Surrogate-model predictions

At the surrogate HSE06 level, a N interstitial beside Ge replacing a La atom in hexagonal La2O3 in P-3m1 shows a pair binding energy (Ge_La(+1) + N_i(+4) → Ge_La–N_i(+5)) of 0.93 eV.